* Ru₂CrSi in Fm-3m, #225: ML-r²SCAN atomic volume 13 Å³/atom